Surrogate-model predictions

α-Al2O3, 1NN complex of one H atom in an interstitial position with a single N interstitial by ML-HSE06 (remark: shallow levels aren't counted) => location of ε(+4/+3) above the valence band edge 0.02 eV
rock-salt MgO, N_O substitutional defect and an interstitial C atom side by side by ML-HSE06 (remark: shallow levels aren't counted) => ε(0/-1) above the valence band maximum 4.35 eV
HfZrO4 in Pc, As_Hf-V_Hf pair, an ordered alloy by ML-estimated HSE06 (remark: shallow levels aren't counted) => 0/-3 level relative to the VBM 1.71 eV
wurtzite GaN, Li_Ga-O_i complex by ML-predicted HSE06 (remark: shallow levels aren't counted) => thermodynamic charge transition level (+1/0) from the valence band 0.5 eV
wurtzite AlN, nearest-neighbor pair of tin at an aluminum site and a Ca_Al substitution by surrogate HSE06 (remark: shallow levels aren't counted) => ε(+2/+1) − E_V 0.11 eV
monoclinic HfO2, Ti-on-Hf substitution in the first coordination shell of one Hf atom in an interstitial position by estimated HSE06 (remark: shallow levels aren't counted) => transition level above valence band (+1/0) 4.56 eV
diamond, extra, interstitial N atom beside a C atom at an interstitial site by estimated HSE06 (remark: shallow levels aren't counted) => 0/-1 level, VBM-referenced 3.65 eV
4H-SiC, first-neighbour pair formed by the O_Si substitutional defect and one F atom in place of a host C atom by surrogate HSE06 (remark: shallow levels aren't counted) => thermodynamic +2/+1 level above the valence band 1.2 eV
α-quartz SiO2 in P3221, one Te atom in place of a host O atom directly beside Sn occupying one Si site by ML-HSE06 (remark: shallow levels aren't counted) => transition level above valence band (+4/+3) 0.21 eV
alpha-quartz GeO2 in P3121, Ga-on-Ge substitution next to one Y atom in place of a host Ge atom by surrogate HSE06 (remark: shallow levels aren't counted) => -1/-2 ionization level above the VBM 3.2 eV
anatase TiO2, nearest-neighbour configuration of Nb on the Ti sublattice and interstitial Fe by surrogate HSE06 (remark: shallow levels aren't counted) => ε(+4/+3) referenced to the valence band edge 1.48 eV
2H-WSe2, nearest-neighbour pair of La substituting for W and La on the W sublattice by estimated HSE06 (remark: shallow levels aren't counted) => E(0/-1) − E_VBM 0.68 eV